Within ML-r²SCAN, MgZn11Ga (#12) is found to have a rigidity modulus of 28 GPa.